Estimated by a model fitted to DFT

Q: What does surrogate r2SCAN+rVV10 give for Al (001) on a V-terminated A15-type V3Si (111) substrate (remark: this method has passed no lab check, and failed one on pairs that react)?
A: The work of separation is 3.59 J/m².

Task: estimate the surrogate r2SCAN+rVV10 result for P213 RhSi(110) on P-62m TaN(10-10).
Answer: work of separation 3.27 J/m²

Task: estimate the surrogate r2SCAN+rVV10 result for CuScS2 (11-20)/HgCdTe2 (112) [zincblende (110)].
Answer: work of separation 0.57 J/m²

Task: estimate the surrogate r2SCAN+rVV10 result for Ir (110)/MgPd (100).
Answer: work of separation 3.83 J/m²

Task: estimate the surrogate r2SCAN+rVV10 result for RbBr (100)/Cu3TaS4 (100).
Answer: work of separation 0.52 J/m²

Task: estimate the surrogate r2SCAN+rVV10 result for Fm-3m Yb(111) on Pm-3n Mo3Ge(110).
Answer: work of separation 2.68 J/m²

Task: estimate the surrogate r2SCAN+rVV10 result for PtSi (011)/HfH2 (101).
Answer: work of separation 2.52 J/m²

Q: What does surrogate r2SCAN+rVV10 give for SrSn (010)/NiSi (011)?
A: The work of separation is 1.74 J/m².

Task: estimate the surrogate r2SCAN+rVV10 result for Cmcm ScSi(111) on P63mc CuI(10-10) (remark: this method failed a lab check: work of separation).
Answer: work of separation 1.08 J/m²

Q: What does surrogate r2SCAN+rVV10 give for HfGe2 (010)/BAs (110) (remark: this method failed a lab check: work of separation)?
A: The work of separation is 2 J/m².

Q: What does surrogate r2SCAN+rVV10 give for CrO2 (110)/HoRh (110)?
A: The work of separation is 3.3 J/m².

Task: estimate the surrogate r2SCAN+rVV10 result for CoSi (111)/MoB2 (10-14).
Answer: work of separation 3.81 J/m²

Task: estimate the surrogate r2SCAN+rVV10 result for Im-3m Na(100) on F-43m BAs(100) (remark: this method failed a lab check: work of separation).
Answer: work of separation 1.09 J/m²

Task: estimate the surrogate r2SCAN+rVV10 result for Ir(111) on Si-ended Mo3Si(110) (A15 structure) (remark: this method has passed no lab check, and failed one on pairs that react).
Answer: work of separation 4.87 J/m²

Task: estimate the surrogate r2SCAN+rVV10 result for VN (100)/B6P (10-11) (remark: this method failed a lab check: work of separation).
Answer: work of separation 1.79 J/m²

Q: What does surrogate r2SCAN+rVV10 give for Ir3Si4 (100)/Cr3C2 (001)?
A: The work of separation is 4.01 J/m².

Q: What does surrogate r2SCAN+rVV10 give for HfSi (110)/rhombohedral LaAlO3 (10-14) (remark: this method failed a lab check: work of separation)?
A: The work of separation is 1.92 J/m².

Task: estimate the surrogate r2SCAN+rVV10 result for P63/mmc Be(0001) on Pm-3m Ti3InN(110).
Answer: work of separation 3.57 J/m²

Task: estimate the surrogate r2SCAN+rVV10 result for PtSn2 (111)/BaCl2 (001) (remark: this method failed a lab check: work of separation).
Answer: work of separation 0.47 J/m²

Task: estimate the surrogate r2SCAN+rVV10 result for Ni3P (110)/GaSb (100) (remark: this method failed a lab check: work of separation).
Answer: work of separation 1.53 J/m²

Q: What does surrogate r2SCAN+rVV10 give for Ti5Te4 (110)/YGa2 (0001)?
A: The work of separation is 1.58 J/m².

Task: estimate the surrogate r2SCAN+rVV10 result for Nb3Au (100)/Pd7Se4 (100).
Answer: work of separation 4.09 J/m²

Q: What does surrogate r2SCAN+rVV10 give for Cr3C2 (001)/BaPd (010)?
A: The work of separation is 1.43 J/m².

Q: What does surrogate r2SCAN+rVV10 give for CaCN2 (01-12)/Cu2ZnSnS4 (100)?
A: The work of separation is 0.27 J/m².

Q: What does surrogate r2SCAN+rVV10 give for ThN (100)/LiGa (111)?
A: The work of separation is 1.6 J/m².

Q: What does surrogate r2SCAN+rVV10 give for Sr (111) on a thortveitite-type Y2Si2O7 (111) substrate (remark: this method failed a lab check: a work of adhesion's change between two substrates)?
A: The work of separation is 0.94 J/m².

Task: estimate the surrogate r2SCAN+rVV10 result for Mo3Ga (111)/Ti2InN (0001).
Answer: work of separation 4.43 J/m²

Task: estimate the surrogate r2SCAN+rVV10 result for LaCu2 (10-11)/NbAu2 (10-10).
Answer: work of separation 3.1 J/m²

Q: What does surrogate r2SCAN+rVV10 give for Fd-3m PrMg2(111) on Fd-3m LaRh2(111)?
A: The work of separation is 2.39 J/m².

Q: What does surrogate r2SCAN+rVV10 give for TiB2 (0001)/SrSn (001)?
A: The work of separation is 2.17 J/m².

Task: estimate the surrogate r2SCAN+rVV10 result for BaMgF4 (010)/WS2 (0001).
Answer: work of separation 0.3 J/m²

Task: estimate the surrogate r2SCAN+rVV10 result for fcc Co (111)/ThNi2 (10-11).
Answer: work of separation 3.66 J/m²